KSbO2 (C2/c), (11-1) slab, from the bulk band edges by ML-DFT-HSE06 => ionization energy 4.65 eV
K4LiAlO4 (C2/c), (20-1) slab, from the bulk band edges by ML-DFT-r2SCAN => ionization energy 2.93 eV
Fr6AlSb3 (P21/m), (20-1) slab, from the bulk band edges by ML-DFT-HSE06 => ionization energy 2.21 eV
Na2ScSbS4 (Imma), (100) slab, from the bulk band edges by ML-DFT-r2SCAN => ionization energy 4.59 eV
ZrVO4 (C2/m), (110) slab, from the bulk band edges by ML-DFT-HSE06 => ionization energy 6.71 eV
MgGa2SnO6 (R3), (11-20) slab, from the bulk band edges by ML-DFT-r2SCAN => ionization energy 8.14 eV
MnSn2O4 (I222), (010) surface, from the bulk band edges by ML-DFT-r2SCAN => ionization energy 4.92 eV
CaSiO3 (Imma), (121) slab, from the bulk band edges by ML-DFT-r2SCAN => ionization energy 6.94 eV
BiVO4 (I41/amd), (116) slab, from the bulk band edges by ML-DFT-r2SCAN => ionization energy 7.52 eV
NbSe2S8 (P-4n2), (001) slab, from the bulk band edges by ML-DFT-HSE06 => ionization energy 5.72 eV
CsLaSe2 (R-3m), (01-18) slab, from the bulk band edges by ML-DFT-HSE06 => ionization energy 4.92 eV
NaMg12ZnBi6As3 (R-3), (0001) slab, from the bulk band edges by ML-DFT-HSE06 => ionization energy 3.83 eV
MgCa4S5 (I-4m2), (1110) slab, from the bulk band edges by ML-r²SCAN+rVV10 => ionization energy 5.20 eV
AlInGa7AsN8 (Cm), (010) slab, from the bulk band edges by ML-DFT-HSE06 => ionization energy 5.81 eV
KErTe2 (R-3m), (0001) slab, from the bulk band edges by ML-r²SCAN+rVV10 (remark: 4f levels left out) => ionization energy 1.88 eV
ThHf2O6 (C2/c), (010) slab, from the bulk band edges by ML-DFT-HSE06 => ionization energy 8.22 eV
Li2BaSnTe4 (I-42m), (110) surface, from the bulk band edges by ML-DFT-HSE06 => ionization energy 4.84 eV
Sr2FeO4 (P21/c), (011) slab, from the bulk band edges by ML-DFT-HSE06 => ionization energy 5.76 eV
CaTeON2 (Pmc21), (110) slab, from the bulk band edges by ML-DFT-r2SCAN => ionization energy 5.44 eV
AlInSi2O7 (C2/m), (010) surface, from the bulk band edges by ML-DFT-HSE06 => ionization energy 8.44 eV
BiScO3 (C2/c), (100) slab, from the bulk band edges by ML-DFT-r2SCAN => ionization energy 5.28 eV
Be3Al3Si3AsN10 (P-1), (001) slab, from the bulk band edges by ML-DFT-HSE06 => ionization energy 6.14 eV
NaAuHfO3 (Pmma), (001) slab, from the bulk band edges by ML-DFT-r2SCAN => ionization energy 4.86 eV
Ba2TiSiP4 (I-42d), (101) slab, from the bulk band edges by ML-DFT-HSE06 => ionization energy 4.15 eV
Sn2PbC6S18 (P21), (112) slab, from the bulk band edges by ML-DFT-r2SCAN => ionization energy 6.14 eV
Ba3Al2P4 (Pnma), (101) slab, from the bulk band edges by ML-r²SCAN+rVV10 => ionization energy 2.97 eV
Li2SiF6 (Fm-3m), (110) surface, from the bulk band edges by ML-DFT-HSE06 => ionization energy 11.05 eV
Tl(NO3)3 (P21/c), (100) surface, from the bulk band edges by ML-DFT-HSE06 => ionization energy 9.47 eV
Sr8Ca7PdO16 (Cmcm), (001) slab, from the bulk band edges by ML-DFT-HSE06 => ionization energy 4.25 eV
InP (P63mc), (10-10) slab, from the bulk band edges by ML-r²SCAN+rVV10 => ionization energy 5.34 eV
LiBaSb (P63/mmc), (20-21) slab, from the bulk band edges by ML-DFT-r2SCAN => ionization energy 3.31 eV
SrAg2O2 (I41/amd), (001) slab, from the bulk band edges by ML-DFT-r2SCAN => ionization energy 4.20 eV